Every entry in this file is a machine-learned estimate of what the listed functional would return, not a calculated or measured result. Some random noise has been added.

Entry for Cu on Si's site next to Ni on Si's site in diamond cubic Si (Fd-3m): surrogate HSE06 binding energy (positive if they attract) (between neutral defects) = 0.8 eV.
Based on surrogate HSE06, the Eb (positive if bound) for neutral pair from neutral constituents for a platinum–zinc defect pair (Pt_i–Zn_i) in AlN is estimated at about 2.2 eV.
According to surrogate HSE06, the binding energy E_b for neutral pair from neutral constituents (isolated defects minus complex) for the Mo_i-B_i associate in zincblende indium(III) phosphide equals about 2.5 eV.
Within surrogate r2SCAN+rVV10, the relaxed interfacial work of separation for Fe(110) bonded to Hf-ended orthorhombic perovskite-type SrHfO₃(010) with 13.5 atoms/nm² of S in between (remark: this method failed a lab check: a work of adhesion's change between two substrates) comes to 0.53 J m⁻².
For a system consisting of Pt(111) in contact with TiO₂(110) (rutile type) across an interface containing O at a coverage of 3/4 ML (remark: this method failed a lab check: a work of adhesion's change between two substrates), the surrogate r2SCAN+rVV10 relaxed separation work is 0.8 J m⁻².
